Estimated by a model fitted to DFT

Within estimated DFT (r2SCAN), vacancy-assisted diffusion of substitutional S on Ru sites in Ru is found to have a migration barrier of 1.72 eV.

Within surrogate hybrid DFT (HSE06), Sn(Si)-Be(Si) in β-Si3N4 is found to have an E_bind for neutral pair from neutral constituents (isolated defects minus complex) of 0.45 eV.

Within ML-DFT (r2SCAN), Li migration by the vacancy mechanism in Ga2O3 [C2/m] (β-phase, on Ga's site, paired with a vacancy of Ga, charge -5) is found to have a migration barrier of 1.66 eV.

Pd(Ge)-B(Si) in zinc-blende SiGe (atomically ordered alloy) was studied in ML-estimated hybrid DFT (HSE06), where its E_bind for neutral pair from neutral constituents (isolated defects minus complex) equals 0.6 eV.

Within ML-hybrid DFT (HSE06), C(i)-Zr(Zn) in ZnSe is found to have an E_bind for EF = Ev + Eg/2 (isolated defects minus complex) of 0.84 eV.

Within surrogate hybrid DFT (HSE06), Zr(Ga)-Al(Ga) in GaN is found to have an E_bind for Al(Ga) (q = 0) + Zr(Ga) (q = +1) -> (Al(Ga)–Zr(Ga)) (q = +1) (isolated defects minus complex) of 0.01 eV.

Within estimated hybrid DFT (HSE06), interstitial W diffusion in ZnS [F-43m] (zinc-blende, singly positive) is found to have a migration barrier of 1.05 eV.

Within estimated hybrid DFT (HSE06), H(i)-Fe(i) in diamond (C) is found to have an E_bind for Fe(i) (q = 0) + H(i) (q = -1) -> (Fe(i)–H(i)) (q = -1) (isolated defects minus complex) of 1.47 eV.

Within estimated hybrid DFT (HSE06), v(P)-Ge(Ga) in GaP (remark: shallow levels aren't counted) is found to have a (+2/0) transition level below the conduction band of 1.46 eV.

Within estimated hybrid DFT (HSE06), In(Hf)-Cu(Hf) in monoclinic HfO2 (remark: shallow levels aren't counted) is found to have a (−1/−2) double acceptor level below the conduction band of 4.27 eV.

Within surrogate hybrid DFT (HSE06), F(Si)-As(C) in 4H-SiC (remark: shallow levels aren't counted) is found to have a (+2/+1) double donor level below the conduction band of 1.9 eV.

Na(i)-Se(Si) in Si was studied in ML-predicted hybrid DFT (HSE06), where its E_bind for n-type limit, EF = Ec (isolated defects minus complex) equals 0.57 eV.

Al(i)-Zn(Al) in theta-Al2O3 was studied in ML-predicted hybrid DFT (HSE06), where its E_bind for Zn(Al) (q = -1) + Al(i) (q = +3) -> (Zn(Al)–Al(i)) (q = +2) (isolated defects minus complex) equals 2.71 eV.

Within ML-predicted hybrid DFT (HSE06), Sr on Sn's site next to interstitial Ni in rutile SnO2 [P42/mnm] (remark: shallow levels aren't counted) is found to have a (+2/+1) double donor level above the valence band of 0.29 eV.

Be on Al's site next to Sn on Al's site in wurtzite AlN [P63mc] was studied in ML-predicted hybrid DFT (HSE06), where its E_bind for p-type limit, EF = Ev (isolated defects minus complex) equals 0.14 eV.

Zr(Ge)-C(O) in quartz-type GeO2 was studied in ML-predicted hybrid DFT (HSE06) (remark: shallow levels aren't counted), where its (+3/+2) triple donor level above the valence band equals 1.05 eV.

P(Ce)-C(O) in ceria (CeO2) was studied in surrogate hybrid DFT (HSE06), where its E_bind for C(O) (q = +2) + P(Ce) (q = +1) -> (C(O)–P(Ce)) (q = +3) (isolated defects minus complex) equals 2.56 eV.

Within surrogate hybrid DFT (HSE06), Mn(i)-C(O) in hexagonal La2O3 is found to have an E_bind for C(O) (q = -1) + Mn(i) (q = 0) -> (C(O)–Mn(i)) (q = -1) (isolated defects minus complex) of 1.44 eV.

Within surrogate hybrid DFT (HSE06), Be(i)-Ag(Ge) in Ge is found to have an E_bind for Ag(Ge) (q = -1) + Be(i) (q = +1) -> (Ag(Ge)–Be(i)) (q = 0) (isolated defects minus complex) of 1.65 eV.

Within estimated DFT (r2SCAN), Ta migration by the interstitial mechanism in Y3Al5O12 [Ia-3d] (garnet, charge +2) is found to have a migration barrier of 1.35 eV.

O(i)-As(S) in 2H-MoS2 [P63/mmc] was studied in ML-estimated hybrid DFT (HSE06), where its E_bind for As(S) (q = -1) + O(i) (q = 0) -> (As(S)–O(i)) (q = -1) (isolated defects minus complex) equals 0.03 eV.

Within ML-hybrid DFT (HSE06), C on N's site next to interstitial Na in BN [F-43m] is found to have an E_bind for C(N) (q = 0) + Na(i) (q = +1) -> (C(N)–Na(i)) (q = +1) (isolated defects minus complex) of 0.44 eV.

Within ML-predicted hybrid DFT (HSE06), v(Ga)-Se(As) in GaAs is found to have an E_bind for n-type limit, EF = Ec (isolated defects minus complex) of 1.41 eV.

Zr(In)-Ag(In) in bixbyite In2O3 was studied in estimated hybrid DFT (HSE06) (remark: shallow levels aren't counted), where its (0/−1) acceptor level above the valence band equals 1.09 eV.